Crystal, Symmetry, System, Theory, Remark, Result
V6Rh5Ir, #12, -, ML-r²SCAN, -, shear modulus 111 GPa
Gd3Pd2In3, #189, "V_In^{×} center, In-rich chemical potentials", ML-r²SCAN, -, formation energy 1.87 eV
LaPd2RhIn4, #71, -, ML-r²SCAN, -, plasma frequency 4.17 eV
a-Se59Si41, -, -, an ML model of a learned potential, -, density 3.06 g/cm³
SrAg6Al2, #65, (201) facet, ML-r²SCAN, -, work function 3.86 eV
Cd2OS, #122, "O_i center, growth conditions most conducive to defect formation", ML-r2SCAN with HSE06 band edges, further charges may be stable, formation energy with Fermi level in mid gap 1.63 eV
ordered BeTe0.5Se0.5, #115, at a temperature of 300 K, ML-r²SCAN, -, isotopically pure lattice thermal conductivity 74 W/(m K)
"InxAl1−xP (x = 0.9375)/InxAl1−xAs (x = 0.5) heterojunction, (001) orientation, at the in-plane lattice constant of In0.25Al0.75As", -, -, ML-HSE06+SOC, this method failed a lab check, hole barrier from the first layer into the second -0.24 eV
Re(0001) on PtCoO2(11−20) (delafossite structure), -, -, ML-r2SCAN+rVV10, this method failed a lab check, work of separation 3.30 J/m²
KMgCoNi2O9, #2, -, ML-HSE, -, estimated band gap 2.67 eV
amorphous Zr84W16, -, -, ML-r²SCAN, a learned potential made the glass, formation energy 0.18 eV/atom
CuZn(110) on KCl(001) (rock salt structure), -, -, ML-r2SCAN+rVV10 with HSE06 band edges, -, electron barrier 3.38 eV
a-P2O5-SiO2-WO3-GeO2 (molar ratio 26.6:40.5:17.7:15.2), -, -, ML-r²SCAN, a learned potential made the glass, static dielectric constant 5.49
Mg4ScGaPbF4, #123, -, ML-r²SCAN, -, estimated band gap 0.00 eV
ordered Mg0.5Zn0.5Cr2O4, #137, -, ML-HSE, -, estimated band gap 4.40 eV
Ca6(SeH)Se5Cl, #26, -, ML-HSE06+D3, -, estimated band gap 3.28 eV